crystal; symmetry; method; imaginary part of the interband dielectric function at 5 eV
Ba4Pd3Ag; P-4n2; ML-DFT (r2SCAN); 3.67
TiAlGe; Fdd2; ML-DFT (r2SCAN); 16.6
Y3Mg3Ni2Zn; P-62m; ML-DFT (r2SCAN); 4.27
ZrTiSe; I4mm; ML-DFT (r2SCAN); 8.9
Y2Tc3Sn5; Ibam; ML-DFT (r2SCAN); 12.1
Ta3Al15V2; Cmcm; ML-DFT (r2SCAN); 14.6
Sr2Au4Ga3Bi; P-4m2; ML-DFT (r2SCAN); 5.97
Y2V3Ni; R-3m; ML-DFT (r2SCAN); 7.15
Hf6Pd7Sn16; Cm; ML-DFT (r2SCAN); 8.9
MgSn; I4_1/amd; ML-DFT (r2SCAN); 2.76
Ni8Sr2Ga; Immm; ML-DFT (r2SCAN); 5.10
NbMn2B2; I4/mmm; ML-DFT (r2SCAN); 10.3
Mg5RhAu6; Immm; ML-DFT (r2SCAN); 4.06
Sr2Pd4AgSi3; P-4m2; ML-DFT (r2SCAN); 5.14
Zr3Au2Al4; C2/m; ML-DFT (r2SCAN); 11.9
BaCa2Sn3; Cmcm; ML-DFT (r2SCAN); 5.64